Surrogate-model predictions for known or invented materials (not first-principles results).

Task: estimate the ML-r2SCAN meta-GGA result for tetragonal PtRhSc2 (I-42m).
Answer: K_0 144 GPa

Task: estimate the ML-r²SCAN+rVV10 result for rhombohedral Au2MgTe6 (R-3).
Answer: K_0 39.3 GPa